C12H36AgBiBr12P4(001) (P-1), from the bulk band edges / ML-r2SCAN+rVV10 / ionization potential 5.90 eV